Estimates, from a fitted model

For each compound: ML-estimated linear expansion coefficient [ppm/K]; ML-estimated polycrystalline Young's modulus [GPa]; ML-estimated average volume per atom [Å³/atom]; ML-estimated characteristic Debye temperature [K]
Na2CoSnTe4 (I-4), 20.7, 21.8, 31.0, 148
Cd0.9Mn0.1F2 (Fm-3m), 18.6, 81, 13.21, 314
Cs0.98H0.02N3, 40.5, 18.2, 21.2, 169
potassium thioarsenate (K3AsS4), 34.4, 17.2, 28.0, 198
Si2Pt, 9.8, 188, 15.51, 361
K2AgV5H10O18.2S0.8, 18.1, 51, 11.43, 352
Ni2AsO4OH, 10.1, 119, 10.64, 451
Al2.01SiO3.82F2.18H0.43, 8.0, 231, 9.56, 769
Nd0.9Tb0.1MnSbO, 13.0, 84, 20.6, 252
Mg2.99Er0.01As2, 14.5, 66, 23.1, 325
Zn2GeS4, 8.4, 70, 21.1, 317
BaAl2GeS6, 10.9, 55, 23.3, 292
Co0.8Pt0.2O, 8.1, 231, 10.01, 470
Cs3NaO2, 28.3, 21.1, 27.3, 138
FV(GeSe3)2, 14.6, 32.3, 24.1, 183
Ce0.95Nd0.05O1.935, 11.3, 216, 13.41, 451
Ca6Mg3AlGa3N10, 11.1, 155, 13.72, 519
Sr2Ca5Sb9, 16.8, 55, 30.9, 221
CrSnO4, 5.7, 246, 10.76, 575
Y2NH3, 11.0, 169, 11.78, 536
ScTi6SiC4, 8.9, 310, 12.69, 738
BaMg(SiO3)2, 10.9, 116, 13.14, 475
Zn0.39Cu1.61, 16.9, 130, 12.16, 333
Si2AgSb3, 7.8, 62, 26.9, 229